ML estimates for real and hypothetical materials (not calculations)

Crystal  Space group  System  Method  Remark  Ionization energy [eV]
Zn2Al2Se5  #4  (10-2) face  ML-r2SCAN  -  6.18
Al2SiTe  #122  (110) face  ML-r2SCAN+rVV10  -  5.13
AgHg2BSe4  #121  (102) face  ML-r2SCAN  -  5.54
Fr3TeF  #221  (110) face  ML-r2SCAN+rVV10  -  2.28
MgCdS2  P1  (10-1) surface  ML-r2SCAN  -  6.51
CaGa2S4  P21/c  (010) surface  ML-r2SCAN+rVV10  -  6.14
Dy3GaO6  #36  (110) face  ML-r2SCAN  4f levels left out  5.58
La6Cu5O12  #2  (001) face  ML-r2SCAN+U+rVV10  -  4.96
Na3PaCl7  #8  (11-1) face  ML-r2SCAN+rVV10  -  4.68
BaMg(SO4)2  #2  (010) face  ML-r2SCAN  -  7.57
CaBe2V2O8  #147  (01-11) face  ML-r2SCAN  -  7.63
LaCuS2  P21/c  (10-1) surface  ML-r2SCAN  -  4.66
K2HfSe3  #2  (101) face  ML-r2SCAN  -  4.56
KRb3As4Se6  C2/m  (001) surface  ML-r2SCAN+rVV10  -  4.32
ordered SrTe0.5Se0.5  #227  (100) face  ML-r2SCAN+rVV10  -  4.68
KBa4Sr3Bi3Se3  #11  (101) face  ML-r2SCAN+rVV10  -  2.90
Rb2KMg2F7  I4/mmm  (001) surface  ML-r2SCAN  -  6.26
KLaCd2Te2Se2  #164  (01-13) face  ML-r2SCAN+rVV10  -  4.93
SnMoO4  P213  (201) surface  ML-PBEsol  -  6.42
TmGaO3  Pnma  (121) surface  ML-PBEsol  4f levels left out  6.55
Be3ZnSe4  P4mm  (001) surface  ML-r2SCAN  -  5.75
SrPd2SeS3  #2  (1-10) face  ML-r2SCAN  -  5.07
ZnGe2Cl6  #147  (0001) face  ML-r2SCAN  -  7.14
Rb4HfMg2SnO8  #2  (02-1) face  ML-r2SCAN  -  3.53
SiP2O7 (silicon pyrophosphate)  #14  (011) face  ML-r2SCAN  -  8.99
AgHg2AlS4  #121  (110) face  ML-r2SCAN  -  6.19
C3HI2NS  #14  (100) face  ML-r2SCAN+rVV10  -  5.70
La2YScAl4O12  P1  (1-10) surface  ML-r2SCAN  -  6.37
AlAsS  #198  (100) face  ML-r2SCAN  -  5.39
Ra2Sr3Ta4O15  #164  (0001) face  ML-r2SCAN  -  4.96
Ba2SnO4 (barium orthostannate)  #189  (10-10) face  ML-r2SCAN  -  3.96
C8H7BrN2  P21/c  (010) surface  ML-r2SCAN  -  5.45